Compound	Theory	Remark	Work of separation [J/m²]
Pt(111) deposited on TaN-terminated ε-TaN-structured TaN(11−21)	ML-r2SCAN+rVV10	this method failed a lab check	3.9
Cd(0001) deposited on TaSi2(11−21)	ML-r2SCAN+rVV10	this method failed a lab check	1.6
Re(0001) on SiC(10−10) (4H structure)	ML-r2SCAN+rVV10	this method failed a lab check	3.7
CuZn(110) deposited on LaAlO3(10−10)	ML-r2SCAN+rVV10	this method failed a lab check	0.8
Cr(110) deposited on Si-terminated Mo5Si3(110)	ML-r2SCAN+rVV10	this method failed a lab check	4.0
Mo(110) on MgCO3(10−14) (calcite structure)	ML-r2SCAN+rVV10	this method failed a lab check	0.7
V(110) deposited on Ti-terminated Ti5Si3(0001)	ML-r2SCAN+rVV10	this method failed a lab check	4.0
Sn(100) deposited on MgO(001)	ML-r2SCAN+rVV10	this method failed a lab check	0.4
In(101) deposited on Zr-terminated SrZrO3(010)	ML-r2SCAN+rVV10	this method failed a lab check	0.7
Ir(111) deposited on HfGeO4(001)	ML-r2SCAN+rVV10	this method failed a lab check	1.3
Pd(001) deposited on Zr-terminated ZrB2(0001)	ML-r2SCAN+rVV10	this method failed a lab check	5.6
W(110) deposited on Mo-terminated SrMoO3(001)	ML-r2SCAN+rVV10	this method failed a lab check	3.3